| compound | space group | system | method | remark | result |
|---|---|---|---|---|---|
| LaBiSnS5 | Pbam | Eu on Sn's site, in the growth that favours it most | ML-r2SCAN+rVV10 with HSE06 band edges | further charges may be stable | formation energy with Fermi level in mid gap 1.0 eV |
| Y4CrO9 | Fmmm | - | ML-HSE | - | predicted band gap 2.2 eV |
| NiCuMn8Ta10 | P4/mmm, tetragonal | - | ML-r²SCAN | - | bulk modulus 241 GPa |
| junction between GaAs0.9375Sb0.0625 and In0.375Al0.4375Ga0.1875P, coherently strained to (001)-oriented InP | - | - | ML-HSE06+SOC | this method failed a lab check | electron barrier from the first layer into the second 0.4 eV |
| Ru in Al at 550 K | - | - | ML-r²SCAN | - | free energy of segregation to grain boundaries -0.5 eV |
| a-Hf0.66Nb0.34O2.17 | - | - | ML-r2SCAN+rVV10 | a learned potential made the glass | Young's modulus 122 GPa |
| ML ZrSe2 on a Mg(10-10) electrode | - | - | ML-r2SCAN+rVV10 | - | unrelaxed work of separation 0.8 J/m² |
| a-Ge58S14Se14Te14 | - | - | ML-r2SCAN+rVV10 | a learned potential made the glass | density 4.8 g/cm³ |
| Im-3m V(100) on P4/nbm BaAl2Te4(100) | - | - | ML-r2SCAN+rVV10 | this method failed a lab check | work of separation 1.6 J/m² |
| a-Si0.73Mg0.21Ti0.06O1.79 | - | - | an ML model of a learned potential | - | density 2.4 g/cm³ |
| La2O3 | R-3c | (11-26) surface | ML-RPBE | - | adsorption energy of NH by RPBE 1.2 eV |
| NiGa2Sc2PC2 | Cmc2_1, orthorhombic | - | ML-r²SCAN | - | predicted band gap 0.0 eV |
| Pb(111) on top of LaOCl(001) | - | - | ML-r2SCAN+rVV10 with HSE06 band edges | - | electron barrier 1.5 eV |
| C11H7O | P2_1, monoclinic | - | ML-r2SCAN+rVV10 | - | hole mass 6 m_e |
| Tl2Nb5Ge4B2P9 | Fmmm, orthorhombic | - | ML-r²SCAN | - | formation energy -0.5 eV/atom |
| ScK3As2S8 | C2/c, monoclinic | (1 1 0) facet, from the bulk band edges | ML-r2SCAN+rVV10 | - | ionization potential 5.8 eV |
| Al2Rh3La5 | I2_13, cubic | - | ML-r²SCAN | - | shear modulus 19 GPa |
| La2MgMnO6 | C2/m | - | ML-HSE | - | predicted band gap 4.1 eV |
| Co2CdBS3Br | Pmn21 | (110) surface | ML-r²SCAN | - | ionization potential 5.5 eV |
| Al6Cs5 | P-3m1, trigonal | (0001) facet | ML-RPBE | - | adsorption energy of CO by RPBE -0.3 eV |
| EuCl2 | P-3m1, trigonal | - | ML-r2SCAN and r2SCAN+rVV10 | - | electronic permittivity 3.2 |
| cubic Ar(100)/hexagonal InN(11-20) interface | - | - | ML-r2SCAN+rVV10 with HSE06 band edges | - | valence offset (film less substrate) -5.4 eV |
| copper containing dissolved oxygen at 750 kelvin | - | - | ML-r²SCAN | - | free energy of segregation to grain boundaries -0.8 eV |
| ScMgLiTe3 | P6_322, hexagonal | - | ML-r2SCAN+rVV10 | - | electron effective mass 0.8 m_e |
| trigonal AlPO4(0001)/β-K2SO4(010) interface | - | - | ML-r2SCAN+rVV10 with HSE06 band edges | - | valence offset (film less substrate) -0.8 eV |
| Ca2MnRh4Sb3 | P-4m2 | - | ML-r²SCAN | - | plasma frequency 2.4 eV |
| cubic RbCaF3(100) on top of defect chalcopyrite ZnIn2Te4(100) | - | - | ML-r2SCAN+rVV10 | this method failed a lab check | work of separation 0.2 J/m² |
| Zr | P6/mmm, hexagonal | single bismuth impurity atom | ML-r²SCAN | - | heat of solution from its element -0.9 eV |
| junction between Hg0.6875Cd0.3125Te and Zn0.1875Cd0.5Mg0.3125Te, coherently strained to (001)-oriented Zn0.375Cd0.625Te | - | - | ML-HSE06+SOC | this method failed a lab check | electron barrier from the first layer into the second 1.2 eV |
| Hf/F-terminated diamond(111) | - | - | ML-r2SCAN with HSE06 band edges | this method failed a lab check | electron barrier 0.7 eV |
| a-HfZrLaOxNy (Hf:Zr:La = 46:31:23, O:N = 70:30) | - | - | ML-r2SCAN+rVV10 | a learned potential made the glass | Young's modulus 127 GPa |
| Mg6Ir2Au | P-3m1 | Ir and Au on each other's sites, charge: 0 | ML-r²SCAN | - | energy to exchange two nearby atoms 0.0 eV |